Values estimated by a neural network for materials that may not exist (not simulated directly).

Crystal; Space group; Case; Method; Remark; Result
CaAu5/6H-SiC(000-1) stack; -; -; ML-DFT-r2SCAN; -; specific interface energy γ_i 1.16 J m-2
tetragonal Sr4SnSb4; P42/nmc, #137; -; ML-r2SCAN+rVV10; -; conduction-band effective mass 0.45 m₀
hexagonal Sc4InAl; P-6m2, #187; -; ML-DFT-r2SCAN; -; heat of formation -0.36 eV per atom
monoclinic Mn16H16FNO2Se2; Pc, #7; -; ML-r2SCAN+rVV10; -; conduction-band effective mass 2.04 m₀
monoclinic Cd2AlPaO6; P21/c, #14; -; ML-DFT-r2SCAN; -; static dielectric constant ε_0 27.2
Sn/Si1−xGex (x = 0.53125) interface, strained to Ge (001); -; -; ML-HSE06 + spin-orbit coupling; this method failed a lab check; conduction-band offset (Si0.46875Ge0.53125 minus Sn) -0.30 eV
hexagonal Mg(10-11) with a monoclinic BeP2(11-1) overlayer, coincidence cell 3; -; -; ML-r2SCAN+rVV10; this method failed a lab check; interface separation energy 1.42 J m-2
C17H16FNO; P21; -; ML-r2SCAN+rVV10; -; estimated band gap 3.44 eV
cubic YBi3O6; Pa-3, #205; at a temperature of 300 K; ML-DFT-r2SCAN; -; k_L (no isotope scattering) 1.59 W/m·K
amorphous Ge61In19Ga10Mg10 oxide; -; -; ML-r2SCAN+rVV10; a learned potential made the glass; per-atom formation energy -1.86 eV per atom
Zr4CrIr2; R-3m; -; ML-DFT-r2SCAN; -; incompressibility 150 GPa
(001)-oriented monoclinic Eu3Mg7In7Au15 surface; Pm, #6; -; ML-r2SCAN+rVV10; -; vacuum work function 3.99 eV
PtSn2/Ge(111) stack; -; -; ML-r2SCAN with HSE06 band edges; this method failed a lab check; electron barrier height 0.71 eV
a-Al0.79Ta0.21Ox; -; -; an ML model of a learned potential; -; mass density ρ_m 4.36 g/cm3
Rh(111)/Y2SiO5(001) (X2 oxyorthosilicate type); -; -; ML-r2SCAN+rVV10 with HSE06 band edges; -; electron barrier height 3.71 eV
higher manganese silicide Mn4Si7; -; Cu_i; an ML model of the study of a defect (r2SCAN, against HSE06's band edges); further charges may be stable; defect formation energy at mid-gap under the most favorable growth conditions 2.53 eV